Within ML-r2SCAN+rVV10, P-1 HfZrO4(001) [baddeleyite (001)] on F-43m NiMnSb(110) (remark: this method failed a lab check) is found to have a work of separation (WoS) of 1.31 J/m^2.
The (001) surface of LiY2HO3 (Immm) (from the bulk band edges) was studied in ML-r2SCAN, where its ionization potential equals 4.94 eV.
Within ML-r2SCAN, Ni4AgPtAu4 (P3m1) is found to have an ωp of 5.26 eV.
Within ML-r2SCAN+rVV10 with HSE06 band edges, a R-3m CdCN2(01-12)/P-3m1 CaMg2As2(10-11) heterostructure is found to have an Ev(film) - Ev(substrate) of -1.60 eV.
Au7Ba2Ga (No. 115) was studied in ML-r2SCAN, where its formation energy from the elements equals -0.54 eV per atom.
CuPd(110) on PbWO4(101) (scheelite structure) was studied in ML-r2SCAN+rVV10 with HSE06 band edges, where its n-type Schottky barrier height equals 2.25 eV.
Cl at the O position in ordered Mg0.75Zn0.25O (No. 47) was studied in ML-r2SCAN with HSE06 band edges (remark: further charges may be stable), where its E(+/0) - E_VBM equals 4.89 eV.
Within ML-HSE06, DyEuO24Sn10 (No. 84) is found to have an electronic part of the relative permittivity (εel) of 4.09.
Sc6CoSnGe2 (P3m1) was studied in ML-r2SCAN, where its ωp equals 1.50 eV.
Within ML-r2SCAN, Gd3BiO7 (P-1) is found to have a conduction-band effective mass of 0.78 m_0.
Within ML-r2SCAN, the (10-10) face of CaPRh (No. 187) is found to have a work function Φ of 3.23 eV.
Within ML-r2SCAN+U, Fr2Na6Cu9AgO18 (P-1) is found to have a bulk modulus K of 43.9 GPa.
Ta3Au on AlSb(001) was studied in ML-r2SCAN with HSE06 band edges (remark: this method failed a lab check), where its n-type Schottky barrier height equals 1.00 eV.
A neutral Ga vacancy in Ga2Sc5 (No. 72) (Ga-rich chemical potentials) was studied in ML-r2SCAN, where its defect formation enthalpy ΔHf equals 3.12 eV.
NiAl(110) on Ta2O5(111) (B-type pentoxide structure) was studied in ML-r2SCAN+rVV10 (remark: this method failed a lab check), where its interfacial cleavage energy equals 0.91 J/m^2.
Within ML-r2SCAN+rVV10, a-Se-Te-In (36 at.% Te and 13 at.% In, balance Se) (remark: a learned potential made the glass) is found to have a formation energy per atom of -0.11 eV per atom.
SeY (No. 63) was studied in ML-r2SCAN+rVV10, where its ωp equals 3.23 eV.
Within ML-r2SCAN+rVV10 on a learned potential's paths, Pm migration by the vacancy mechanism in PmAgBi2 (P4/nmm) (path: the easiest) is found to have a migration barrier of 1.97 eV.
Within ML-r2SCAN, Al3LiS5 (No. 11) is found to have an estimated band gap of 2.80 eV.
CaZn2Ni3O6 (Fmmm) was studied in ML-r2SCAN, where its static dielectric constant ε0 equals 17.2.
Within ML-HSE06, Br6K2O18Pt (No. 127) is found to have an estimated band gap of 3.86 eV.
Np2O8U (No. 164) was studied in ML-r2SCAN, where its static dielectric constant ε0 equals 18.0.
Mo(110) on a spinel-type ZnGa2O4(001) substrate was studied in ML-r2SCAN+rVV10 with HSE06 band edges, where its n-type Schottky barrier height equals 0.58 eV.
Within ML-r2SCAN, the (111) face of Li3Sn2Zn3 (No. 224) is found to have a surface energy per unit area of 0.54 J/m^2.
Within ML-r2SCAN+rVV10 with HSE06 band edges, a P-4m2 InGaSb2(100) [zincblende (110)]/R-3m Sr3V2O8(01-12) heterostructure is found to have an Ev(film) - Ev(substrate) of 3.90 eV.
Sc2Pt on GaAs(110) was studied in ML-r2SCAN with HSE06 band edges (remark: this method failed a lab check), where its n-type Schottky barrier height equals 0.42 eV.
CrO6Sb2 (No. 14) was studied in ML-HSE06, where its electronic part of the relative permittivity (εel) equals 4.93.
Within ML-r2SCAN+rVV10, O2SSb2 (No. 166) (remark: without LO-TO splitting) is found to have a maximum zone-center phonon frequency (no LO-TO splitting) of 526 cm⁻¹.
Within ML-r2SCAN, CaS10SiY8 (No. 166) is found to have a shear modulus μ of 50 GPa.
Sn at the Sc position in ordered Ba0.125Ca0.875Sc2O4 (No. 13) (optimal growth conditions for forming the defect) was studied in ML-r2SCAN with HSE06 band edges (remark: further charges may be stable), where its E_form (EF at midgap) equals -0.16 eV.
A neutral Hg vacancy in Hg4O3Te (No. 25) (Hg-rich chemical potentials) was studied in ML-r2SCAN+rVV10, where its defect formation enthalpy ΔHf equals 0.84 eV.
Within ML-r2SCAN+rVV10, quasi-harmonic to first order, W3MoSe8 (P-6m2) is found to have an average linear CTE at 300 K (r2SCAN) of 7.6 ppm/K.